Rough figures, taken from calculations and perturbed at random

## cubic BN, Pt interstitial in charge state 0
approximate HSE06 results
kinetic barrier to long-range diffusion (in all three dimensions): 4.37 eV

## Al2O3 in C2/m, Cl on interstitial sites in the +1 charge state, θ-phase
approximate HSE06 results
energy barrier for diffusion (excluding formation) (along [0 1 0]): 0.17 eV